{"compound": "Na5InSe4", "space_group": "Pmmn", "method": "ML-r²SCAN", "electronic permittivity by r2SCAN": 3.91}
{"compound": "Ba4Ir9O27", "space_group": "P-3m1, No. 164", "method": "ML-r²SCANh", "estimated band gap [eV]": 0.00}
{"compound": "Y2CuMoO5", "space_group": "P2_1/m, No. 11", "system": "interstitial Y (Y_i)", "method": "ML-r²SCAN with HSE06 band edges", "remark": "further charges may be stable", "transition level above valence band (+1/0) [eV]": 1.70}
{"compound": "R-3m RbLaO2(10-14) on I4/mmm Ba2ZrO4(001)", "method": "ML-r²SCAN+rVV10 with HSE06 band edges", "valence offset (film less substrate) [eV]": 0.06}
{"compound": "bilayer BiPSe3", "method": "ML-r²SCAN+rVV10", "remark": "this method failed a lab check", "work of separation [J/m²]": 0.273}
{"compound": "elemental ruthenium (Ru)", "space_group": "P6_3/mmc, No. 194", "system": "dilute Cr solute", "method": "ML-r²SCAN", "heat of solution from its element [eV]": 0.19}
{"compound": "Tl2CdSiTe4 (1 0 1) surface", "space_group": "I-42m, No. 121", "method": "ML-r²SCAN+rVV10", "ionization energy [eV]": 4.75}
{"compound": "tungsten monoboride (WB)", "space_group": "P6_3/mmc, No. 194", "method": "ML-r²SCAN", "bulk modulus [GPa]": 356}
{"compound": "a-Nb0.9Ge0.1O2.45/GaN heterojunction", "method": "ML-r²SCAN with hybrid band edges", "remark": "a learned potential made the glass; this method failed a lab check", "electron barrier [eV]": 0.81}
{"compound": "rhombohedral SbI3(0001) on top of cubic CdS(111)A", "method": "ML-r²SCAN+rVV10", "remark": "this method failed a lab check", "work of separation [J/m²]": 0.31}
{"compound": "As(0001)/1L Bi2Se3 junction", "method": "ML-r²SCAN+rVV10 with HSE06 band edges", "remark": "this method failed a lab check", "electron barrier [eV]": -0.67}
{"compound": "PtSnSe4", "space_group": "P2/m, No. 10", "method": "ML-r²SCAN+rVV10", "remark": "without LO-TO splitting", "highest zone-center phonon frequency [cm-1]": 240}
{"compound": "KNa2LaBr6 (0001) surface", "space_group": "R3, No. 146", "method": "ML-r²SCAN+rVV10", "surface energy [J/m2]": 0.20}
{"compound": "Ba(110) on TiO2(110) (rutile structure)", "method": "ML-r²SCAN+rVV10", "remark": "this method failed a lab check", "work of separation [J/m²]": 2.39}
{"compound": "YSc3Mg4", "space_group": "P4/mmm", "method": "ML-GGA-PBEsol", "phonon-limited resistivity at 300 K [μΩ cm]": 33.9}
{"compound": "Nb6AuSb (2 0 1) surface", "space_group": "Pm-3, No. 200", "method": "ML-r²SCAN", "surface energy [J/m2]": 2.08}